Ra2Rh2Cu [C2/c]; ML-r2SCAN; largest principal plasma frequency: 2.91 eV
Ag3TcI2Cl6 [C2/m]; ML-r2SCAN+rVV10; largest principal plasma frequency: 1.75 eV
Zr2Ni3Zn9 [C2/c]; ML-r2SCAN; largest principal plasma frequency: 3.48 eV
Zn3Cu3In2 [Pmmm]; ML-r2SCAN; largest principal plasma frequency: 8.79 eV